Task: estimate the ML-r²SCAN result for a crystalline Zr3MoN4/a-Al2O3 stack (remark: a learned potential made the glass).
Answer: W_sep (unrelaxed) 1.8 J m⁻²

Task: estimate the ML-r²SCAN result for largely disordered AgAl on amorphous HfO2 with 4.5 O/nm² between them (remark: a learned potential made the glass).
Answer: W_sep (unrelaxed) 3.7 J m⁻²